Surrogate-model predictions

| Compound | Symmetry | Case | Theory | Result |
|---|---|---|---|---|
| zinc-blende SiGe | - | Pd_Si-V_Ge pair, an ordered alloy | ML-estimated HSE06 | binding energy (positive if they attract) (Pd_Si(-1) + v_Ge(0) → Pd_Si–v_Ge(-1)) 2.32 eV |
| alpha-quartz GeO2 | P3121 | Ta in place of one Ge atom beside Al at a Ge site | ML-HSE06 | E_B (neutral) 4.54 eV |